Learned estimates of DFT results for possibly hypothetical materials (not simulated directly)

## CrC4 in Pnnm
ML-DFT-r2SCAN results
wavelength of the dip in R(λ): 536 nm

## Ti3WC3 in Cmcm
ML-DFT-r2SCAN results
wavelength of the dip in R(λ): 473 nm